Estimates for ideal, clean interfaces

Crystal & Method & Remark & Result \\
\hline
body-centered tetragonal protactinium(110)/orthorhombic platinum digermanide (110) stack & ML-predicted r²SCAN+rVV10 & - & interface separation energy 3.05 J m⁻² \\
A15 tungsten(110)/body-centered cubic niobium(110) stack & ML-predicted r²SCAN+rVV10 & - & interface separation energy 4.97 J m⁻² \\
P63/mmc Be(0001) on R-3m Ca2AsI(10-14) & ML-predicted r²SCAN+rVV10 & this method failed a lab check: work of separation & interface separation energy 0.94 J m⁻² \\
tetragonal CoPt(100)/C49 zirconium disilicide (010) stack & ML-predicted r²SCAN+rVV10 & - & interface separation energy 4.86 J m⁻² \\
monoclinic tantalum trisulfide (10-1)/cubic antiperovskite Sr$_{3}$BiN(100) stack & ML-predicted r²SCAN+rVV10 & this method failed a lab check: work of separation & interface separation energy 0.98 J m⁻² \\
cubic titanium carbide (100)/orthorhombic silver metasilicate (001) stack & ML-predicted r²SCAN+rVV10 & this method failed a lab check: work of separation & interface separation energy 1.25 J m⁻² \\
Cmce Ga(001) on P63/mmc Zr(0001) & ML-predicted r²SCAN+rVV10 & - & interface separation energy 3.27 J m⁻² \\
Cmce BaB2Se6(001) on R3m RbIO3(11-20) & ML-predicted r²SCAN+rVV10 & - & interface separation energy 0.4 J m⁻² \\
tetragonal Y$_{2}$BiO$_{2}$(103)/monoclinic zirconium triselenide (001) stack & ML-predicted r²SCAN+rVV10 & this method failed a lab check: work of separation & interface separation energy 0.73 J m⁻² \\
trigonal Ge$_{2}$As$_{2}$Te$_{5}$(0001)/monoclinic scandium niobate (010) stack & ML-predicted r²SCAN+rVV10 & - & interface separation energy 0.37 J m⁻² \\
cubic LaMg$_{2}$(111)/tetragonal MnIr(101) stack & ML-predicted r²SCAN+rVV10 & - & interface separation energy 2.8 J m⁻² \\
hexagonal Pt$_{2}$Ge(11-21)/cubic scandium trialuminide (111) stack & ML-predicted r²SCAN+rVV10 & - & interface separation energy 3.43 J m⁻² \\
aluminum(001) deposited on yttrium orthovanadate (110) & ML-predicted r²SCAN+rVV10 & this method failed a lab check: a work of adhesion's change between two substrates & work of interfacial separation per unit area 0.91 J m⁻² \\
tetragonal iron platinum (001)/hexagonal Ta$_{4}$AlC$_{3}$(0001) stack & ML-predicted r²SCAN+rVV10 & - & interface separation energy 5.8 J m⁻² \\
cubic sodium chloride (110)/rhombohedral ZnPtF$_{6}$(01-12) stack & ML-predicted r²SCAN+rVV10 & - & interface separation energy 0.59 J m⁻² \\
rhombohedral diyttrium carbide (0001)/hexagonal iron monostannide (0001) stack & ML-predicted r²SCAN+rVV10 & - & interface separation energy 2.86 J m⁻² \\
Fm-3m Pb(100) on R-3m LiCoO2(10-14) & ML-predicted r²SCAN+rVV10 & this method failed a lab check: work of separation & interface separation energy 0.76 J m⁻² \\
rhombohedral Ti$_{5}$Al$_{2}$C$_{3}$(0001)/hexagonal Nb$_{5}$N$_{6}$(0001) stack & ML-predicted r²SCAN+rVV10 & - & interface separation energy 2.16 J m⁻² \\
orthorhombic calcium hydride (001)/orthorhombic silver sulfate (001) stack & ML-predicted r²SCAN+rVV10 & - & interface separation energy 1.41 J m⁻² \\
Pm-3m Pd3Sn(111) on I4/mcm Nb5Ge3(101) & ML-predicted r²SCAN+rVV10 & - & interface separation energy 3.15 J m⁻² \\
cubic YPt$_{3}$(111)/bct indium(101) stack & ML-predicted r²SCAN+rVV10 & - & interface separation energy 2.47 J m⁻² \\
cubic zirconium dodecaboride (100)/hexagonal aluminum nitride (11-20) stack & ML-predicted r²SCAN+rVV10 & this method failed a lab check: work of separation & interface separation energy 3.56 J m⁻² \\
trigonal germanium dioxide (10-10)/monoclinic zirconium trisulfide (001) stack & ML-predicted r²SCAN+rVV10 & - & interface separation energy 0.24 J m⁻² \\
R3m NiS(11-20) on R-3 ZnTiO3(10-14) & ML-predicted r²SCAN+rVV10 & this method failed a lab check: work of separation & interface separation energy 0.59 J m⁻² \\
monoclinic XeF$_{3}$(11-1)/loellingite iron diarsenide (101) stack & ML-predicted r²SCAN+rVV10 & - & interface separation energy 2.71 J m⁻² \\
orthorhombic silicon disulfide (100)/rhombohedral indium borate (10-11) stack & ML-predicted r²SCAN+rVV10 & - & interface separation energy 0.28 J m⁻² \\
Pm-3m VIr3(100) on Pm-3m TiRe(100) & ML-predicted r²SCAN+rVV10 & - & interface separation energy 6.05 J m⁻² \\
cubic TiIr$_{3}$(100)/tetragonal HfSiS(001) stack & ML-predicted r²SCAN+rVV10 & - & interface separation energy 2.45 J m⁻² \\
tetragonal Zr$_{5}$Te$_{4}$(100)/pyrochlore-type lanthanum zirconate (110) stack & ML-predicted r²SCAN+rVV10 & this method failed a lab check: work of separation & interface separation energy 1.07 J m⁻² \\
I-4 Ni3P(110) on Fm-3m ErSb(100) & ML-predicted r²SCAN+rVV10 & - & interface separation energy 1.87 J m⁻² \\
tetragonal palladium sulfide (110)/cubic ScPtSb(110) stack & ML-predicted r²SCAN+rVV10 & - & interface separation energy 1.55 J m⁻² \\
tetragonal Y$_{2}$BiO$_{2}$(103)/hexagonal Zr$_{5}$Si$_{3}$(10-11) stack & ML-predicted r²SCAN+rVV10 & - & interface separation energy 2.03 J m⁻² \\